Machine-learning estimates, not calculations

| Crystal | Functional | Remark | Work of separation [J/m²] |
|---|---|---|---|
| P4/mcc TaTe4(100) on Fm-3m CdO(100) | surrogate r²SCAN+rVV10 | this method failed a lab check: work of separation | 0.48 |
| Pm-3m LaB6(111) on Pmmn Ag3Sn(100) | surrogate r²SCAN+rVV10 | - | 1.29 |
| R-3m Bi4Se3(0001) on Cmcm Al2TiO5(011) | surrogate r²SCAN+rVV10 | this method failed a lab check: work of separation | 0.25 |
| Im-3m Na(110) on P63/m Ca5P3O12F(11-20) | surrogate r²SCAN+rVV10 | this method failed a lab check: work of separation | 0.73 |
| Mg(0001) on ZrSiO4(101) (zircon structure) | surrogate r²SCAN+rVV10 | this method failed a lab check: a work of adhesion's change between two substrates | 1.28 |
| hexagonal Ti₃Se₄(101̄0) with a face-centered cubic Au(110) overlayer | surrogate r²SCAN+rVV10 | - | 1.62 |
| palmierite-type Ba₃V₂O₈(0001) with a body-centered cubic Li(100) overlayer | surrogate r²SCAN+rVV10 | this method failed a lab check: work of separation | 0.9 |
| monoclinic Ba₂TiO₄(101̄) with a cubic Sc₃InN(110) overlayer | surrogate r²SCAN+rVV10 | this method failed a lab check: work of separation | 1.85 |
| Ni(001) on VB(101) (CrB structure) | surrogate r²SCAN+rVV10 | this method has passed no lab check, and failed one on pairs that react | 4.71 |
| Pmmn TaNi3(010) on R3m InSe(0001) | surrogate r²SCAN+rVV10 | this method failed a lab check: work of separation | 1.59 |
| monoclinic TaAs₂(201̄) with an orthorhombic MoGe₂(001) overlayer | surrogate r²SCAN+rVV10 | - | 2.31 |
| rhombohedral Ba₃Nb₂O₈(0001) with a rhombohedral Pt₃Te₄(0001) overlayer | surrogate r²SCAN+rVV10 | this method failed a lab check: work of separation | 0.33 |
| P6/mmm HfB2(0001) on P63/mmc ZrNi3(0001) | surrogate r²SCAN+rVV10 | - | 5.63 |
| orthorhombic NiGe(101) with a CrB-type TaB(010) overlayer | surrogate r²SCAN+rVV10 | - | 4.33 |
| orthorhombic LaYO₃(100) with an orthorhombic NiFe₂O₄(100) [spinel (110)] overlayer | surrogate r²SCAN+rVV10 | - | 2.77 |
| monoclinic Ti₈Se₃(001) with a face-centered cubic Au(111) overlayer | surrogate r²SCAN+rVV10 | - | 2.93 |